Surrogate-model predictions

With ML-predicted r2SCAN+rVV10, we obtain for a tetragonal BiOCl(001)/orthorhombic BaSiN₂(010) junction a work of separation W_sep of 0.51 J m-2.
Calculations on the fluorite-type CeO₂(110)/Tl(0001) interface with ML-predicted r2SCAN+rVV10 (remark: this method failed a lab check: a work of adhesion's change between two substrates) yield a work of separation W_sep of 0.87 J m-2.
Calculations on P4/mbm Hf3Ge2(110) on Pnma Sr3GeO(100) with ML-predicted r2SCAN+rVV10 (remark: this method failed a lab check: work of separation) yield a work of separation W_sep of 1.63 J m-2.
Calculations on Pm-3m SrMg(111) on Pm-3m FeRh(100) with ML-predicted r2SCAN+rVV10 yield a work of separation W_sep of 2.98 J m-2.
Calculations on Ta(110) on YB2(10−11) (aluminium diboride structure) with ML-predicted r2SCAN+rVV10 (remark: this method has passed no lab check, and failed one on pairs that react) yield a work of separation W_sep of 3.41 J m-2.
Calculations on the TiSi₂(010) (C49 type)/Y(0001) interface with ML-predicted r2SCAN+rVV10 (remark: this method has passed no lab check, and failed one on pairs that react) yield a work of separation W_sep of 3.03 J m-2.
With ML-predicted r2SCAN+rVV10, we obtain for a cubic TmMg(100)/hexagonal ZrB₂(112̄0) junction a work of separation W_sep of 3.45 J m-2.
Calculations on I-4 ZnGa2S4(100) on P63mc AlN(10-10) with ML-predicted r2SCAN+rVV10 yield a work of separation W_sep of 0.5 J m-2.
Calculations on Im-3m W(111) on Fd-3m Si(100) with ML-predicted r2SCAN+rVV10 (remark: this method failed a lab check: work of separation) yield a work of separation W_sep of 4.26 J m-2.
Calculations on a cubic Fe₄N(110)/orthorhombic Sc₂Se₃(001) junction with ML-predicted r2SCAN+rVV10 (remark: this method failed a lab check: work of separation) yield a work of separation W_sep of 1.66 J m-2.
Calculations on a tetragonal Mo₅Si₃(110)/cubic Rb₂SnCl₆(100) junction with ML-predicted r2SCAN+rVV10 (remark: this method failed a lab check: work of separation) yield a work of separation W_sep of 0.62 J m-2.
With ML-predicted r2SCAN+rVV10, we obtain for a hexagonal HfB₂(0001)/monoclinic Y₂MoO₆(110) junction (remark: this method failed a lab check: work of separation) a work of separation W_sep of 2.9 J m-2.